Estimates from a network trained on simulations for known or invented materials

Compound  Space group  Case  Theory  Remark  Result
GaLiS4Zn2  I-42m  -  ML-DFT (r2SCAN)  -  polaron binding energy E_p (holes) 57 meV
Mg7Cr28Cu14Au6  P3m1  -  ML-DFT (r2SCAN)  -  −ε_1/ε_2 at 633 nm 0.07
Ge3Ir2In  P-3m1  -  ML-DFT (r2SCAN)  -  imaginary part of the dielectric constant due to interband transitions at 5 eV 11.4
antifluorite Be2C  -  carbon-site silicon, in the growth limit that most favours this defect  ML-r²SCAN with HSE06 band edges  further charges may be stable  charge-state 0 formation energy (E_F at the VB maximum) 4.85 eV